{"compound": "CaV3In8Ga6Ge", "space_group": "P-4", "method": "ML-r²SCAN", "bulk modulus K [GPa]": 68}
{"compound": "Zr(GeH4)3", "space_group": "Fm-3c", "method": "ML-HSE", "estimated electronic band gap [eV]": 2.5}